tetragonal La2AuIn in No. 123 by ML-r²SCAN => Poisson's ratio ν 0.350